Estimated by a model fitted to DFT

With surrogate HSE06, we obtain for the first-neighbour pair formed by Cu at an interstitial site and As on the Si sublattice in 4H-SiC a binding energy, neutral complex from neutral partners of 1.2 eV. Calculations on the Fe_Hf-W_Hf complex in monoclinic HfO2 with estimated HSE06 (remark: shallow levels aren't counted) yield a transition level above valence band (-1/-2) of 4.04 eV.